Ag2HgGeTe2Se2 (Fmm2, orthorhombic) was studied in ML-r2SCAN+rVV10, where its C66 equals 6.8 GPa.
N2Pd4Zn3Mn (P-4m2, tetragonal) was studied in ML-r2SCAN, where its C66 equals 52.0 GPa.